Compound  Symmetry  System  Functional  Remark  ε(1+/0) − E_v [eV]
FePS  P21/c  interstitial S  ML-r2SCAN+rVV10 with HSE06 band edges  further charges may be stable  0.8